{"compound": "Sr2Pt2Ni", "space_group": "C2/c", "method": "ML-DFT-r2SCAN", "width of hyperbolic range [eV]": 0.000}
{"compound": "BaAu2P4(001) on top of CaMg2N2(0001)", "method": "ML-r²SCAN+rVV10 with HSE06 band edges", "conduction offset (film less substrate) [eV]": -2.04}
{"compound": "WBi6Zn5", "space_group": "Cmmm, no. 65", "method": "ML-DFT-r2SCAN", "states at Fermi level [per eV per atom]": 0.395}
{"compound": "Ba3Li2Te4", "space_group": "C2/m", "system": "at 300 K", "method": "ML-r²SCAN+rVV10", "lattice thermal conductivity [W/(m K)]": 2.05}
{"compound": "Si7Fe", "space_group": "P-43m, no. 215", "method": "ML-DFT-HSE06", "electronic polarisability [Å³ per formula unit]": 25.7}
{"compound": "film of NbP(001) on GaSe(0001) (P6_3/mmc)", "method": "ML-r²SCAN+rVV10 with HSE06 band edges", "remark": "this method failed a lab check", "hole barrier [eV]": 0.81}
{"compound": "HfNbSi4", "space_group": "Amm2, no. 38", "method": "ML-r²SCAN+rVV10", "Young's modulus [GPa]": 285}
{"compound": "ordered Na0.5Li1.5O", "space_group": "P4/nmm, no. 129", "method": "ML-DFT-r2SCAN", "Young's modulus [GPa]": 113}